Machine-learning estimates for known or invented materials (not simulated directly)

Within ML-r2SCAN+rVV10, a-Ge0.32Te0.31Se0.12S0.25 (remark: a learned potential made the glass) is found to have an energy of formation from the elements of -0.1 eV/atom. amorphous C44B28Si28 at 2.709 g/cm³ was studied in ML-r2SCAN+rVV10 (remark: a learned potential made the glass), where its energy of formation from the elements equals 0.2 eV/atom. amorphous Co62Ag20B18 oxide was studied in ML-r2SCAN+rVV10 (remark: a learned potential made the glass), where its energy of formation from the elements equals -1.6 eV/atom. amorphous Sr51Ga18Se31 was studied in ML-r2SCAN+rVV10 (remark: a learned potential made the glass), where its energy of formation from the elements equals -1.2 eV/atom. Within ML-r2SCAN+rVV10, a-Ti0.26Sn0.13S0.61 (remark: a learned potential made the glass) is found to have an energy of formation from the elements of -1.0 eV/atom. a-Si0.8Ti0.12Zr0.08O2 was studied in ML-r2SCAN+rVV10 (remark: a learned potential made the glass), where its energy of formation from the elements equals -3.1 eV/atom. amorphous Zr55Ta21Nb14Si10 oxide was studied in ML-r2SCAN+rVV10 (remark: a learned potential made the glass), where its energy of formation from the elements equals -3.3 eV/atom. a-Ge0.07Sb0.33Te0.6 was studied in ML-r2SCAN+rVV10 (remark: a learned potential made the glass), where its energy of formation from the elements equals 0.0 eV/atom. a-Al0.58Zr0.22Hf0.17Si0.03O1.71 was studied in ML-r2SCAN+rVV10 (remark: a learned potential made the glass), where its energy of formation from the elements equals -3.4 eV/atom. amorphous Si52Al24B12Ca12 oxide was studied in ML-r2SCAN+rVV10 (remark: a learned potential made the glass), where its energy of formation from the elements equals -3.0 eV/atom. a-HfWOxNy (Hf:W = 88:12, O:N = 43:57) was studied in ML-r2SCAN+rVV10 (remark: a learned potential made the glass), where its energy of formation from the elements equals -2.4 eV/atom. amorphous Zn76Mg24 oxynitride with 62% N was studied in ML-r2SCAN+rVV10 (remark: a learned potential made the glass), where its energy of formation from the elements equals -0.9 eV/atom. Within ML-r2SCAN+rVV10, a-Pb0.59Hf0.41O1.41 (remark: a learned potential made the glass) is found to have an energy of formation from the elements of -2.5 eV/atom. Within ML-r2SCAN, a-Co0.58Si0.16P0.26 (remark: a learned potential made the glass) is found to have an energy of formation from the elements of -0.3 eV/atom. Within ML-r2SCAN+rVV10, a-Ni0.57As0.04Te0.39 (remark: a learned potential made the glass) is found to have an energy of formation from the elements of -0.1 eV/atom. Within ML-r2SCAN+rVV10, a-Zn0.65Ta0.19W0.16O1.605 (remark: a learned potential made the glass) is found to have an energy of formation from the elements of -2.1 eV/atom. a-As0.18Te0.77S0.05 was studied in ML-r2SCAN+rVV10 (remark: a learned potential made the glass), where its energy of formation from the elements equals 0.1 eV/atom. Within ML-r2SCAN, amorphous Ni87Cu5B8 (remark: a learned potential made the glass) is found to have an energy of formation from the elements of 0.1 eV/atom. Within ML-r2SCAN, Ni0.63Ta0.26Co0.11 metallic glass (remark: a learned potential made the glass) is found to have an energy of formation from the elements of -0.1 eV/atom. Within ML-r2SCAN+rVV10, a-Si0.57Se0.12S0.19Br0.12 (remark: a learned potential made the glass) is found to have an energy of formation from the elements of -0.3 eV/atom. a-Zn0.69Sn0.31O1.31 was studied in ML-r2SCAN+rVV10 (remark: a learned potential made the glass), where its energy of formation from the elements equals -1.6 eV/atom. Within ML-r2SCAN+rVV10, amorphous Zr46Hf40Si14 oxide (remark: a learned potential made the glass) is found to have an energy of formation from the elements of -3.6 eV/atom. amorphous In38Te29Hf26Ta7 oxide was studied in ML-r2SCAN+rVV10 (remark: a learned potential made the glass), where its energy of formation from the elements equals -2.3 eV/atom. Within ML-r2SCAN+rVV10, a-Hf0.38Sb0.34Te0.28 (remark: a learned potential made the glass) is found to have an energy of formation from the elements of -0.4 eV/atom. amorphous Ta88Mg12 oxide was studied in ML-r2SCAN+rVV10 (remark: a learned potential made the glass), where its energy of formation from the elements equals -3.0 eV/atom. a-La0.55Pb0.45O1.275 was studied in ML-r2SCAN+rVV10 (remark: a learned potential made the glass), where its energy of formation from the elements equals -2.6 eV/atom. amorphous Sb5S90Se5 was studied in ML-r2SCAN+rVV10 (remark: a learned potential made the glass), where its energy of formation from the elements equals 0.1 eV/atom. amorphous Al51Zr38B11 oxynitride with 50% N was studied in ML-r2SCAN+rVV10 (remark: a learned potential made the glass), where its energy of formation from the elements equals -2.3 eV/atom. a-Bi0.41Ti0.34Pb0.25O1.545 was studied in ML-r2SCAN+rVV10 (remark: a learned potential made the glass), where its energy of formation from the elements equals -2.1 eV/atom. amorphous Ta56Si41Te3 oxide was studied in ML-r2SCAN+rVV10 (remark: a learned potential made the glass), where its energy of formation from the elements equals -2.9 eV/atom. Within ML-r2SCAN, Lu0.88Mg0.12 metallic glass (remark: a learned potential made the glass) is found to have an energy of formation from the elements of 0.1 eV/atom. Within ML-r2SCAN+rVV10, amorphous 60.8B₂O₃·33.3TiO₂·5.8La₂O₃ (remark: a learned potential made the glass) is found to have an energy of formation from the elements of -2.8 eV/atom.